Estimated by a model fitted to DFT

With ML-estimated r²SCAN+rVV10, we obtain for PtSe2(0001) [P-3m1] grown on Ta2C(01-11) [P-3m1] a work of separation W_sep of 1.7 J m-2. Calculations on TaO2(100) [P4_2/mnm] grown on CdAs2(110) [I4_122] with ML-estimated r²SCAN+rVV10 (remark: this method failed a lab check: work of separation) yield a work of separation W_sep of 0.6 J m-2. With ML-estimated r²SCAN+rVV10, we obtain for P63/mmc Ti3Al(10-10) on I4/mcm Mo2B(101) a work of separation W_sep of 4.9 J m-2. Calculations on ZrN(100) [Fm-3m] grown on TmIn3(100) [Pm-3m] with ML-estimated r²SCAN+rVV10 yield a work of separation W_sep of 2.2 J m-2.